Estimates for ideal, clean interfaces

At the estimated r2SCAN+rVV10 level, R-3m LiRhO2(10-14) on R-3 Y6WO12(11-20) shows an interfacial work of separation of 1.37 J/m².
According to estimated r2SCAN+rVV10, the Ta<sub>4</sub>AlC<sub>3</sub>(0001)/Ti<sub>3</sub>Al(0001) interface has an interfacial work of separation of 4.67 J/m².
At the estimated r2SCAN+rVV10 level, P6/mmm CoSn(20-21) on Pmmn Cu3Al(001) shows an interfacial work of separation of 2.45 J/m².
According to estimated r2SCAN+rVV10, the V<sub>3</sub>Ge(110)/perovskite CaSnO<sub>3</sub>(001) interface (remark: this method failed a lab check: work of separation) has an interfacial work of separation of 3.97 J/m².
According to estimated r2SCAN+rVV10, the HfC(100)/HfRu(110) interface has an interfacial work of separation of 3.06 J/m².
According to estimated r2SCAN+rVV10, the ZrSiO<sub>4</sub>(100)/Pb<sub>3</sub>O<sub>4</sub>(110) interface has an interfacial work of separation of 0.85 J/m².
According to estimated r2SCAN+rVV10, the RhSi(110)/CaBr<sub>2</sub>(110) interface (remark: this method failed a lab check: work of separation) has an interfacial work of separation of 0.3 J/m².
According to estimated r2SCAN+rVV10, the Ti-terminated Ti<sub>2</sub>SC(0001)–Pt(001) interface (remark: this method has passed no lab check, and failed one on pairs that react) has an interfacial work of separation of 6.54 J/m².
According to estimated r2SCAN+rVV10, the LiF(110)–Al(001) interface (remark: this method failed a lab check: a work of adhesion's change between two substrates) has an interfacial work of separation of 0.43 J/m².
At the estimated r2SCAN+rVV10 level, the Mg(10-10)/AlN(0001)A interface (remark: this method failed a lab check: work of separation) shows an interfacial work of separation of 2.86 J/m².
At the estimated r2SCAN+rVV10 level, P3m1 CuScS2(11-20) on Fm-3m HfO2(111) shows an interfacial work of separation of 0.98 J/m².
At the estimated r2SCAN+rVV10 level, the Nb<sub>3</sub>Al<sub>2</sub>C(100)/ScAl<sub>3</sub>(111) interface shows an interfacial work of separation of 3.15 J/m².